Provenance: each value below was estimated by a machine-learned model emulating the named method, and none was calculated or measured. Some random noise has been added.

The short answer is that the estimated HSE association energy (neutral pair from neutral constituents, > 0 is attractive) for a pair made of a Cu-on-Ge substitution and a Zn-on-Ge substitution in zinc blende GeSi (F-43m, an ordered alloy) is 0.5 eV.
For the (Be(Ge)–Nb(i)) defect complex in zinc-blende SiGe (compositionally ordered alloy), estimated HSE gives the association energy (neutral defects, positive means attraction) as 1.3 eV.
Next is a cluster of two Sb and two Se substituted next to a vacancy in silicon, where estimated HSE puts the total binding energy (energy released on assembling the neutral cluster from isolated neutral defects) at about 8.7 eV.
Evaluating the binding energy Eb for neutral defects (energy released on pairing) for the Pt_i-Zn_Si complex in zinc-blende Si0.5Ge0.5 (F-43m, ordered alloy phase) with estimated HSE gives 1.7 eV.
